Estimated by a model fitted to DFT

{"formula": "polar orthorhombic HfO2", "case": "complex of the F_O substitutional defect and B occupying one Hf site at nearest-neighbour separation", "xc": "estimated HSE06", "binding energy (positive if they attract) (between neutral defects) [eV]": 5.37}
{"formula": "rhombohedral LaAlO3", "sg": "R-3c", "case": "complex of Be on the La site and Zn at an Al site", "xc": "ML-estimated HSE06", "fixed-charge binding energy for Be_La(+1) + Zn_Al(0) → Be_La–Zn_Al(+1) [eV]": 0.82}
{"formula": "wurtzite AlN", "case": "interstitial H atom paired with the Cd_Al substitutional defect at nearest-neighbour distance", "xc": "ML-predicted HSE06", "association energy for Cd_Al(0) + H_i(+1) → Cd_Al–H_i(+1) [eV]": 0.51}
{"formula": "anatase TiO2", "case": "complex of one Cu atom in an interstitial position and the N interstitial at nearest-neighbour separation", "xc": "surrogate HSE06", "binding energy (attraction positive) for Cu_i(+2) + N_i(+3) → Cu_i–N_i(+5) [eV]": -0.36}